Machine-learning estimates, not calculations

According to surrogate HSE, the complex formed by a Fe interstitial and an I substitutional on Te in sphalerite-type cadmium(II) telluride has an E_bind ((I_Te-Fe_i)• formed from I_Te• + Fe_i×, positive if bound) of 0.15 eV.

According to ML-HSE, the complex formed by a P substitutional on As and an O substitutional on As in zinc-blende gallium(III) arsenide (remark: shallow levels aren't counted) has an E_CBM - E(1+/1-) of 0.46 eV.